Calculated results with some random noise added

Calculations on N replacing O next to Ti replacing Ga in β-gallium sesquioxide in C2/m with approximate HSE (remark: N_O–Ti_Ga(+5) may not be converged; N_O–Ti_Ga(+4) may not be converged; the host may rearrange around N_O–Ti_Ga(+5)) yield a transition level above valence band (+5/+4) of 0.4 eV.

Calculations on interstitial Li in monoclinic HfO2 in P21/c with approximate HSE (remark: some electrons of Li_i(-1) may be the host's own) yield a transition level above valence band (+1/-1) of 5.41 eV.

Calculations on Zr interstitial migration in 4H-carborundum in P6_3mc (+4 charge state) with approximate r²SCAN yield a migration barrier (within the (0 0 1) plane) of 1.76 eV.

With approximate HSE, we obtain for B replacing Si next to C replacing Si in alpha-quartz silicon(IV) oxide a binding energy (positive if they attract) (Fermi level at mid-gap) of -0.22 eV.